1. FeTeSe (Pmn21): ML-r²SCAN ω_p,min 1.39 eV
2. rhombohedral intermetallic FePd4Ag2 (R-3m): ML-r²SCAN ω_p,min 4.38 eV
3. orthorhombic intermetallic Al2PtIn3 (Cmmm): ML-r²SCAN ω_p,min 5.08 eV
4. Cu2SbP (Amm2): ML-r²SCAN ω_p,min 3.54 eV